Q: What does ML-DFT (r2SCAN) give for TbCu6Al6 [Immm]?
A: The shear modulus is 83 GPa.

Q: What does ML-DFT (r2SCAN) give for tetragonal Fe4NiIr3 [I4/mmm]?
A: The shear modulus is 97 GPa.

Task: estimate the ML-r2SCAN+rVV10 result for monoclinic Sr8Sc2Cd2Ni3Pd2 [Pm].
Answer: shear modulus 13.5 GPa

Q: What does ML-r2SCAN+rVV10 give for Cu3Si2Bi3 [P21/c]?
A: The shear modulus is 20.7 GPa.

Q: What does ML-DFT (r2SCAN) give for Mg16FeCo15Ge16 [I-42m]?
A: The shear modulus is 54 GPa.

Task: estimate the ML-DFT (r2SCAN) result for monoclinic Ta5Bi [C2/m].
Answer: shear modulus 50 GPa

Task: estimate the ML-DFT (LDA) result for hexagonal Ta3V2Ga3 [P63/mcm].
Answer: shear modulus 100 GPa

Task: estimate the ML-DFT (r2SCAN) result for orthorhombic Rb2Ag2In [Immm].
Answer: shear modulus 8.6 GPa

Task: estimate the ML-DFT (r2SCAN) result for orthorhombic La3Mn2N5 [Immm].
Answer: shear modulus 87 GPa

Task: estimate the ML-DFT (r2SCAN) result for orthorhombic CaYP4Rh6 [Pmmn].
Answer: shear modulus 78 GPa

Task: estimate the ML-DFT (r2SCAN) result for orthorhombic K2Pt3S4 [Fmmm].
Answer: shear modulus 10.1 GPa

Q: What does ML-r2SCAN+U give for HfMoO4 [P-4m2]?
A: The shear modulus is 109 GPa.

Task: estimate the ML-DFT (r2SCAN) result for tetragonal CaPd9Hg2 [I4/mmm].
Answer: shear modulus 36.5 GPa

Task: estimate the ML-r2SCAN+rVV10 result for hexagonal ScCrB2 [P63/mmc].
Answer: shear modulus 148 GPa

Q: What does ML-r2SCAN+U give for monoclinic V3Cd7FeSi4O21 [P21/m]?
A: The shear modulus is 54 GPa.

Task: estimate the ML-DFT (r2SCAN) result for La4InCrTe2 [P4/mmm].
Answer: shear modulus 23.3 GPa